Machine-learning estimates, not calculations

[ML-predicted r2SCAN+rVV10] V5Si3(100) on a NbP(001) substrate: interfacial work of separation = 5.78 J/m^2